ML estimates for materials that may not exist (not first-principles results)

With ML-HSE06 + spin-orbit coupling, we obtain for In0.1875Al0.6875Ga0.125As0.3125P0.6875/GaAsP (P fraction 0.125) on a (110) Ge substrate (remark: this method failed a lab check) a conduction band discontinuity ΔE_c (positive if higher in the second layer) of -0.05 eV.